Estimates for ideal, clean interfaces

Pm-3m YAg(110) on R-3m YOF(01-12) by ML-r2SCAN+rVV10 (remark: this method failed a lab check: work of separation) → work per unit area to separate the interface into two free surfaces 1.2 J/m^2
film of WC(10-10) on Fe3Al(110) by ML-r2SCAN+rVV10 → work per unit area to separate the interface into two free surfaces 5.1 J/m^2
film of Ti3B4(001) on CoPt(101) by ML-r2SCAN+rVV10 → work per unit area to separate the interface into two free surfaces 4.2 J/m^2
film of Ba(110) on rutile-type GeO2(101) by ML-r2SCAN+rVV10 (remark: this method failed a lab check: a work of adhesion's change between two substrates) → reversible work per unit area to separate the interface into two free surfaces 2.7 J/m^2
film of Pt2Si3(10-10) on SrTl(100) by ML-r2SCAN+rVV10 → work per unit area to separate the interface into two free surfaces 2.1 J/m^2
film of Hf5Te4(110) on Rb2Se3(010) by ML-r2SCAN+rVV10 (remark: this method failed a lab check: work of separation) → work per unit area to separate the interface into two free surfaces 0.5 J/m^2
film of Ag2ZnSiO4(010) on K2PtCl4(201) by ML-r2SCAN+rVV10 → work per unit area to separate the interface into two free surfaces 0.5 J/m^2
film of ZrC(100) on cubic GaN(110) by ML-r2SCAN+rVV10 (remark: this method failed a lab check: work of separation) → work per unit area to separate the interface into two free surfaces 1.3 J/m^2
film of Lu(10-10) on RuSi(100) by ML-r2SCAN+rVV10 (remark: this method failed a lab check: work of separation) → work per unit area to separate the interface into two free surfaces 3.9 J/m^2
Pm-3m HfRu(100) on I4/mcm Ta2B(101) by ML-r2SCAN+rVV10 → work per unit area to separate the interface into two free surfaces 5.5 J/m^2
film of Nb3Se4(10-10) on RbBr(100) by ML-r2SCAN+rVV10 (remark: this method failed a lab check: work of separation) → work per unit area to separate the interface into two free surfaces 0.5 J/m^2
film of LaRh(010) on TaRu(101) by ML-r2SCAN+rVV10 → work per unit area to separate the interface into two free surfaces 2.9 J/m^2
film of Y2C3(110) on VB2(10-11) by ML-r2SCAN+rVV10 → work per unit area to separate the interface into two free surfaces 2.2 J/m^2
film of NiAl(110) on PrH2(111) by ML-r2SCAN+rVV10 → work per unit area to separate the interface into two free surfaces 1.7 J/m^2
film of LaMg(100) on AlSb(100) by ML-r2SCAN+rVV10 (remark: this method failed a lab check: work of separation) → work per unit area to separate the interface into two free surfaces 2.3 J/m^2
film of ThRh3(100) on LaP(100) by ML-r2SCAN+rVV10 (remark: this method failed a lab check: work of separation) → work per unit area to separate the interface into two free surfaces 4 J/m^2
R-3m NaHF2(01-12) on Fdd2 PtF4(110) by ML-r2SCAN+rVV10 → work per unit area to separate the interface into two free surfaces 0.9 J/m^2
film of WP2(021) on Ag(111) by ML-r2SCAN+rVV10 → work per unit area to separate the interface into two free surfaces 1.6 J/m^2
film of hexagonal YSi2(11-20) on RbSmSe2(10-14) by ML-r2SCAN+rVV10 (remark: this method failed a lab check: work of separation) → work per unit area to separate the interface into two free surfaces 0.5 J/m^2
film of Cu(110) on Rb2PtCl6(110) by ML-r2SCAN+rVV10 (remark: this method failed a lab check: work of separation) → work per unit area to separate the interface into two free surfaces 0.7 J/m^2
film of AuSn(0001) on Sr2NBr(0001) by ML-r2SCAN+rVV10 (remark: this method failed a lab check: work of separation) → work per unit area to separate the interface into two free surfaces 0.4 J/m^2
film of Cr(100) on trigonal GeO2(10-10) by ML-r2SCAN+rVV10 (remark: this method failed a lab check: work of separation) → work per unit area to separate the interface into two free surfaces 3.1 J/m^2
film of body-centered cubic W(110) on Ta3N5(001) by ML-r2SCAN+rVV10 (remark: this method failed a lab check: work of separation) → work per unit area to separate the interface into two free surfaces 3.4 J/m^2
film of Y3Ge5(001) on PrOCl(001) by ML-r2SCAN+rVV10 (remark: this method failed a lab check: work of separation) → work per unit area to separate the interface into two free surfaces 0.5 J/m^2
film of Sc(0001) on CoSi2(110) by ML-r2SCAN+rVV10 (remark: this method has passed no lab check, and failed one on pairs that react) → reversible work per unit area to separate the interface into two free surfaces 4.3 J/m^2
film of tetragonal GeO2(110) on InN(11-20) by ML-r2SCAN+rVV10 → work per unit area to separate the interface into two free surfaces 1.2 J/m^2
film of ZrGe2(010) on BaB2Se6(001) by ML-r2SCAN+rVV10 (remark: this method failed a lab check: work of separation) → work per unit area to separate the interface into two free surfaces 1.5 J/m^2
film of RbAu(100) on Li2Se(110) by ML-r2SCAN+rVV10 → work per unit area to separate the interface into two free surfaces 0.6 J/m^2
film of Cr(110) on Ni(100) by ML-r2SCAN+rVV10 → work per unit area to separate the interface into two free surfaces 5.4 J/m^2
film of NdCd(100) on NaInSe2(01-12) by ML-r2SCAN+rVV10 (remark: this method failed a lab check: work of separation) → work per unit area to separate the interface into two free surfaces 2.1 J/m^2
film of TlSbTe2(11-20) on Li2Te(110) by ML-r2SCAN+rVV10 → work per unit area to separate the interface into two free surfaces 0.5 J/m^2
F-43m Li2AgSb(110) on P42/mnm MgH2(110) by ML-r2SCAN+rVV10 → work per unit area to separate the interface into two free surfaces 1 J/m^2